Machine-learning estimates for real and hypothetical materials (not first-principles results).

glassy Zr24.7Hf13.9O30.1N31.3; ML-DFT (r2SCAN) (remark: a learned potential made the glass); static dielectric constant ε0: 28
glassy Sn21.7Zr9.7Si2O66.7; ML-DFT (r2SCAN) (remark: a learned potential made the glass); static dielectric constant ε0: 16